ML estimates for possibly hypothetical materials

Be$_4$Ga$_4$Sb$_3$AsSe$_4$ (space group C2/m, No. 12) / ML-r2SCAN+rVV10, quasi-harmonic to first order / r2SCAN-calculated average linear thermal expansivity at T = 300 K: 7.0 ×10⁻⁶ K⁻¹
YTi$_6$Mn$_{14}$Ge$_{14}$ (space group Cmmm, No. 65) / ML-r2SCAN, quasi-harmonic to first order / r2SCAN-calculated average linear thermal expansivity at T = 300 K: 14.0 ×10⁻⁶ K⁻¹
VO(PO$_4$) (oxovanadium(V) phosphate) (space group C2/m, No. 12) / ML-r2SCAN, quasi-harmonic to first order / r2SCAN-calculated average linear thermal expansivity at T = 300 K: 10.7 ×10⁻⁶ K⁻¹
LiBiS2 (space group Fd-3m) / ML-r2SCAN+rVV10 / α$_V$/3 at 300 K: 26.7 ×10⁻⁶ K⁻¹
Bi$_2$AsS$_2$ (space group P$\bar{1}$, No. 2) / ML-r2SCAN+rVV10 / α$_V$/3 at 300 K: 12.4 ×10⁻⁶ K⁻¹
Nb$_{12}$PRu$_8$N$_3$ (space group P6/mmm, No. 191) / ML-r²SCAN / α$_V$/3 at 300 K: 6.8 ×10⁻⁶ K⁻¹
CuZn$_3$ (space group Pm$\bar{3}$m, No. 221) / ML-r²SCAN / α$_V$/3 at 300 K: 22.3 ×10⁻⁶ K⁻¹
La$_3$Co$_2$Ge$_7$ (space group Cmmm, No. 65) / ML-r2SCAN, quasi-harmonic to first order / r2SCAN-calculated average linear thermal expansivity at T = 300 K: 12.9 ×10⁻⁶ K⁻¹
BiScSe$_3$ (space group Pnma, No. 62) / ML-r2SCAN, quasi-harmonic to first order / r2SCAN-calculated average linear thermal expansivity at T = 300 K: 12.1 ×10⁻⁶ K⁻¹
Mn7Al3Fe2Sn5 (space group Cm) / ML-r²SCAN / α$_V$/3 at 300 K: 16.8 ×10⁻⁶ K⁻¹
TlS$_2$ (space group R3m, No. 160) / ML-r2SCAN+rVV10 / α$_V$/3 at 300 K: 23.9 ×10⁻⁶ K⁻¹
HfTi3As4 (space group Pm-3m) / ML-r²SCAN / α$_V$/3 at 300 K: 10.2 ×10⁻⁶ K⁻¹
Al$_3$N$_2$ (space group P4$_2$/nmc, No. 137) / ML-r2SCAN, quasi-harmonic to first order / r2SCAN-calculated average linear thermal expansivity at T = 300 K: 5.9 ×10⁻⁶ K⁻¹
Pt$_5$Si$_3$ (space group I4/mcm, No. 140) / ML-r2SCAN, quasi-harmonic to first order / r2SCAN-calculated average linear thermal expansivity at T = 300 K: 10.3 ×10⁻⁶ K⁻¹
BiAs (space group R3m) / ML-r2SCAN+rVV10, quasi-harmonic to first order / r2SCAN-calculated average linear thermal expansivity at T = 300 K: 10.9 ×10⁻⁶ K⁻¹
Cd$_3$BiN$_3$ (space group P3m1, No. 156) / ML-r²SCAN / α$_V$/3 at 300 K: 9.4 ×10⁻⁶ K⁻¹
Sr24Si7AgN8 (space group P4/nmm) / ML-r²SCAN / α$_V$/3 at 300 K: 12.6 ×10⁻⁶ K⁻¹
Sr$_9$Tm$_4$Sn$_5$S$_{22}$ (space group R3m, No. 160) / ML-r2SCAN+rVV10, quasi-harmonic to first order / r2SCAN-calculated average linear thermal expansivity at T = 300 K: 9.2 ×10⁻⁶ K⁻¹
RaAgAuGeS$_4$ (space group P2$_1$, No. 4) / ML-r2SCAN, quasi-harmonic to first order / r2SCAN-calculated average linear thermal expansivity at T = 300 K: 13.6 ×10⁻⁶ K⁻¹
Cu2SiMoSe2S2 (space group P2221) / ML-r2SCAN+rVV10, quasi-harmonic to first order / r2SCAN-calculated average linear thermal expansivity at T = 300 K: 8.4 ×10⁻⁶ K⁻¹
Be$_2$CdIn$_2$Sn$_3$Sb$_8$ (space group I$\bar{4}$2m, No. 121) / ML-r2SCAN+rVV10 / α$_V$/3 at 300 K: 5.9 ×10⁻⁶ K⁻¹
GaCrTeO6 (space group P2221) / ML-r²SCAN / α$_V$/3 at 300 K: 5.3 ×10⁻⁶ K⁻¹
ordered In$_{1.5}$Ga$_{0.5}$O$_3$ (space group Pcca, No. 54) / ML-r2SCAN, quasi-harmonic to first order / r2SCAN-calculated average linear thermal expansivity at T = 300 K: 6.7 ×10⁻⁶ K⁻¹
Hf$_{11}$Si$_3$IrN$_8$ (space group Pmmn, No. 59) / ML-r2SCAN, quasi-harmonic to first order / r2SCAN-calculated average linear thermal expansivity at T = 300 K: 6.9 ×10⁻⁶ K⁻¹